## MnRuNSc (space group F-43m, No. 216), single N ↔ Ru site swap, charge: 0
ML-r²SCAN results
energy to exchange two nearby atoms: 5.3 eV

## LaSiAl3 (space group I4mm, No. 107), single Al ↔ Si site swap, charge: 0
ML-r²SCAN results
energy to exchange two nearby atoms: 0.4 eV

## TiMn2Ba3O9 (space group R-3m, No. 166), single Ba ↔ Ti site swap, charge: 0
ML-r²SCAN+U results
energy to exchange two nearby atoms: 6.4 eV

## Ni3PdSi4 (space group P21/m), Ni and Pd on each other's sites, charge: 0
ML-r²SCAN results
energy to exchange two nearby atoms: 0.0 eV

## H3PO4 (orthophosphoric acid) (space group R3, No. 146), single H ↔ P site swap, charge: 0
ML-r²SCAN results
energy to exchange two nearby atoms: 3.6 eV

## CsLi2TlTiO4 (space group P-1), Cs and O on each other's sites, charge: 0
ML-r²SCAN+rVV10 results
energy to exchange two nearby atoms: 4.5 eV

## CoZnTi6Sc2Mg4 (space group Pbam, No. 55), single Zn ↔ Ti site swap, charge: 0
ML-r²SCAN results
energy to exchange two nearby atoms: 0.2 eV

## BiLaO4 (space group C2/c, No. 15), single Bi ↔ La site swap, charge: 0
ML-r²SCAN results
energy to exchange two nearby atoms: 1.8 eV

## RuAl (ruthenium monoaluminide) (space group P4/mmm, No. 123), single Al ↔ Ru site swap, charge: 0
ML-r²SCAN results
energy to exchange two nearby atoms: 2.1 eV

## Au2SiS3 (space group Cmc21, No. 36), single Au ↔ Si site swap, charge: 0
ML-r²SCAN+rVV10 results
energy to exchange two nearby atoms: 3.1 eV

## ordered Hf0.75Ti0.25O2 (space group P1, No. 1), single Hf ↔ Ti site swap, charge: 0
ML-r²SCAN results
energy to exchange two nearby atoms: -0.1 eV

## AlSiP3 (space group Pnma), Al and Si on each other's sites, charge: 0
ML-r²SCAN results
energy to exchange two nearby atoms: 1.0 eV

## Ta2Ba4O9 (space group C2/c, No. 15), single Ta ↔ O site swap, charge: 0
ML-r²SCAN results
energy to exchange two nearby atoms: 8.8 eV

## LaAu2AlGe (space group P4/nmm), Au and La on each other's sites, charge: 0
ML-r²SCAN results
energy to exchange two nearby atoms: 3.7 eV

## Nb4Ra4Ba9O14 (space group I4mm, No. 107), single Nb ↔ Ra site swap, charge: 0
ML-r²SCAN results
energy to exchange two nearby atoms: 4.5 eV

## MgLi6Se4 (space group P-42m, No. 111), single Li ↔ Mg site swap, charge: 0
ML-r²SCAN results
energy to exchange two nearby atoms: 0.6 eV